According to ML-r2SCAN+rVV10, Te and Hf on each other's sites in rhombohedral Hf2Te3 [R-3, #148] (charge: 0) has an energy cost of swapping two nearby atoms of 5.62 eV.

At the ML-DFT (r2SCAN) level, tetragonal CaLa3Si8 [P-4m2, #115] shows a plasma energy ħω_p of 3.97 eV.

At the ML-r2SCAN+rVV10 level, orthorhombic TeS2 [Imma, #74] shows a shear modulus μ of 8.7 GPa.

At the ML-hybrid DFT (HSE06) level, substitutional antimony on the germanium site (Sb_{Ge}) in rhombohedral ZnGeO3 [R-3, #148] (remark: further charges may be stable) shows an E(+/0) - E_VBM of 4.40 eV.